* Sc9TiIn2 in P4/mmm: ML-r2SCAN resistivity times mean free path along best axis 30.3 ×10⁻¹⁶ Ω m²
* AgAlSSe in I2$_1$2$_1$2$_1$, No. 24: ML-r2SCAN+rVV10 and r2SCAN largest longitudinal e 0.31 C/m²
* Ru2InAl in P4/mmm: ML-r2SCAN hydrostatic bulk modulus 202 GPa
* Sr8As5Br in I-4: ML-r2SCAN+rVV10 shifted to the HSE06 gap onset of direct absorption at 1 per μm 2.08 eV
* CsBaNbS$_4$ in P2$_1$/m, No. 11: ML-r2SCAN+rVV10 hole density of states mass 3.62 m_e
* Na2Zn3(MoO3)4 in C2/c: ML-r2SCAN + spin-orbit coupling r2SCAN gap with the coupling 0.93 eV
* Ra$_4$SrZr$_5$O$_{15}$ in R$\bar{3}$m, No. 166, T/K = 300: ML-r2SCAN lattice thermal diffusivity 1.42 mm²/s
* NaZnVO$_4$ in P2$_1$/c, No. 14: ML-r2SCAN vibrational free energy (200 K) 51.8 meV/atom